Task: estimate the ML-DFT (r2SCAN) result for triclinic BaSrCu$_2$Bi$_6$S$_{12}$ [P$\bar{1}$].
Answer: effective mass of electrons 0.38 m_0

Q: What does ML-HSE06+SOC give for the junction between In$_x$Ga$_{1-x}$As (x = 0.1875) and Al$_x$Ga$_{1-x}$As (x = 0.8125), pseudomorphic on GaAs(001) (remark: this method failed a lab check)?
A: The valence band discontinuity ΔE$_v$ (positive if higher in In$_{0.1875}$Ga$_{0.8125}$As) is 0.55 eV.

Task: estimate the ML-r2SCAN+rVV10 with HSE06 band edges result for a Ba substitutional on Ag ($\mathrm{Ba_{Ag}}$) in orthorhombic AgCrNpS$_4$ [Imma] (growth conditions giving the lowest defect formation energy) (remark: further charges may be stable).
Answer: energy of defect formation with the Fermi level at the gap centre 1.61 eV

Q: What does ML-DFT (r2SCAN) give for tetragonal Ir$_4$CuGa$_5$ [P4/mmm]?
A: The predicted band gap is 0.00 eV.

Q: What does ML-DFT (r2SCAN) give for the (011) surface of NbVO5 [Pnma] (from the bulk band edges)?
A: The valence band maximum below the vacuum level is 9.33 eV.

Task: estimate the ML-r2SCAN+rVV10 result for amorphous Ga$_4$Te$_{37}$Se$_{59}$ (remark: a learned potential made the glass).
Answer: formation energy per atom 0.03 eV per atom

Q: What does ML-r2SCAN+rVV10 give for Fe (110) on B-terminated rhenium diboride-structured ReB$_2$ (0001) (remark: this method failed a lab check)?
A: The interfacial cleavage energy is 4.22 J/m².

Q: What does ML-hybrid DFT (HSE06) give for a Cd-on-Hg antisite ($\mathrm{Cd_{Hg}}$) in orthorhombic HgCdSi$_2$As$_4$ [P222] (remark: further charges may be stable)?
A: The (+/0) level relative to the valence band maximum is 0.01 eV.